{"formula": "amorphous W41Fe39Al20 oxide", "xc": "ML-r2SCAN+rVV10", "remark": "a learned potential made the glass", "Young's modulus (Y) [GPa]": 55}
{"formula": "CuIn14TcO24", "sg": "P-1", "xc": "ML-r²SCAN", "estimated band gap [eV]": 0.79}
{"formula": "AgMg(110)/rock salt-type NaF(110) interface", "xc": "ML-r2SCAN+rVV10 with HSE06 band edges", "electron barrier height [eV]": 2.00}
{"formula": "CoCuSb", "sg": "P4/nmm", "case": "(001) surface", "xc": "ML-r²SCAN", "WF [eV]": 4.45}
{"formula": "K2Te6Mo2PdRu", "sg": "Immm", "xc": "ML-r²SCAN", "rigidity modulus [GPa]": 17.4}
{"formula": "Mg2CdS3", "sg": "C222", "case": "(100) surface", "xc": "ML-r²SCAN", "ionization energy [eV]": 6.72}
{"formula": "amorphous Ta-Si-Y-Ti-O-N (cation ratio Ta:Si:Y:Ti = 43:23:22:12, N/(N+O) = 0.31)", "xc": "ML-r²SCAN", "remark": "a learned potential made the glass", "E_form [eV per atom]": -2.49}
{"formula": "InP/AlAsSb (Sb content 50%) heterojunction grown on Zn0.3125Mg0.6875Se(001)", "xc": "ML-HSE06 + SOC", "remark": "this method failed a lab check", "VBO (InP − AlAs0.5Sb0.5) [eV]": -0.50}
{"formula": "tricalcium aluminate (Ca3Al2O6)", "sg": "R-3", "xc": "ML-PBE0", "remark": "without LO-TO splitting", "top zone-centre optical mode [1/cm]": 901}
{"formula": "amorphous PSrOx (P:Sr = 59:41)", "xc": "ML-r²SCAN", "remark": "a learned potential made the glass", "static relative permittivity": 7.9}
{"formula": "Zn2Sn2SbAs3", "sg": "C2", "case": "(001) surface, from the bulk band edges", "xc": "ML-HSE", "ionization energy [eV]": 4.62}
{"formula": "Li2B", "sg": "I4mm", "xc": "ML-r2SCAN+rVV10, quasi-harmonic to first order", "αV/3 at 300 K (r2SCAN) [10⁻⁶/K]": 29.1}
{"formula": "amorphous B44Co29Ga27", "xc": "ML-r²SCAN", "remark": "a learned potential made the glass; the modulus is about 15% above a fully relaxed glass's", "Young's modulus (Y) [GPa]": 158}
{"formula": "selenium (Se)", "sg": "Pnnm", "case": "(112) face", "xc": "ML-r2SCAN+D4", "surface energy per unit area [J m⁻²]": 0.16}
{"formula": "C10H10N4S", "sg": "P-1", "xc": "ML-r2SCAN+rVV10", "mh* [m_0]": 7.6}
{"formula": "KRhUS3", "sg": "Cmcm", "xc": "ML-HSE", "estimated band gap [eV]": 0.00}